Machine-learning estimates, not calculations

monoclinic HfO2 (P21/c), Be on Hf's site next to interstitial Co | surrogate HSE06 hybrid DFT | binding energy (positive if they attract) (between neutral defects) 6.54 eV
wurtzite GaN (P63mc), Hf on Ga's site next to W on Ga's site | ML-HSE06 hybrid DFT | binding energy (positive if they attract) (between neutral defects) 0.41 eV
monoclinic ZrO2, pair made of tantalum incorporated on the zirconium sublattice and a sodium interstitial defect | surrogate HSE06 hybrid DFT | binding energy (positive if they attract) (between neutral defects) 0.33 eV
hexagonal La2O3 (P-3m1), pair made of nitrogen incorporated on the oxygen sublattice and a sodium interstitial defect | ML-predicted HSE06 hybrid DFT | binding energy (positive if they attract) (N_O(0) + Na_i(+1) → N_O–Na_i(+1)) 0.03 eV
4H-SiC, pair made of aluminum incorporated on the carbon sublattice and barium incorporated on the carbon sublattice | ML-HSE06 hybrid DFT | binding energy (positive if they attract) (Fermi level at the valence band's top) 0.68 eV
wurtzite AlN (P6_3mc), pair made of indium incorporated on the aluminum sublattice and a native nitrogen interstitial | ML-estimated HSE06 hybrid DFT | binding energy (positive if they attract) (In_Al(0) + N_i(-1) → In_Al–N_i(-1)) -0.08 eV
CuAu-I ordered In0.5Ga0.5As, pair made of beryllium incorporated on the indium sublattice and silicon incorporated on the indium sublattice, ordered mixed crystal | ML-estimated HSE06 hybrid DFT | binding energy (positive if they attract) (Be_In(-1) + Si_In(+1) → Be_In–Si_In(0)) 0.17 eV
anatase TiO2 (I41/amd), Al on Ti's site next to interstitial Li | ML-HSE06 hybrid DFT | binding energy (positive if they attract) (Fermi level at mid-gap) 0.28 eV
α-Al2O3, pair made of iron incorporated on the aluminum sublattice and a beryllium interstitial defect | ML-predicted HSE06 hybrid DFT | binding energy (positive if they attract) (between neutral defects) 3.21 eV
monoclinic InGaZnO4 (P2/m), pair made of lanthanum incorporated on the gallium sublattice and the indium vacancy, ordered mixed crystal | ML-estimated HSE06 hybrid DFT | binding energy (positive if they attract) (La_Ga(0) + v_In(0) → La_Ga–v_In(0)) 0.96 eV
cubic Sc2O3 (Ia-3), Ti on Sc's site next to Zr on Sc's site | ML-estimated HSE06 hybrid DFT | binding energy (positive if they attract) (between neutral defects) 0.7 eV
2H-WS2, pair made of beryllium incorporated on the tungsten sublattice and selenium incorporated on the sulfur sublattice | ML-predicted HSE06 hybrid DFT | binding energy (positive if they attract) (Be_W(0) + Se_S(0) → Be_W–Se_S(0)) 0.28 eV
zinc-blende ZnS (F-43m), pair made of gallium incorporated on the zinc sublattice and tungsten incorporated on the zinc sublattice | estimated HSE06 hybrid DFT | binding energy (positive if they attract) (Ga_Zn(+1) + W_Zn(-1) → Ga_Zn–W_Zn(0)) 0.54 eV
diamond cubic Si (Fd-3m), As on Si's site next to Pd on Si's site | ML-estimated HSE06 hybrid DFT | binding energy (positive if they attract) (between neutral defects) 1.06 eV
periclase (MgO), pair made of a cobalt interstitial defect and a native magnesium interstitial | ML-estimated HSE06 hybrid DFT | binding energy (positive if they attract) (Co_i(+2) + Mg_i(+2) → Co_i–Mg_i(+4)) -1.38 eV
diamond-cubic Ge (Fd-3m), pair made of a potassium interstitial defect and a nitrogen interstitial defect | ML-HSE06 hybrid DFT | binding energy (positive if they attract) (K_i(+1) + N_i(-1) → K_i–N_i(0)) 0.95 eV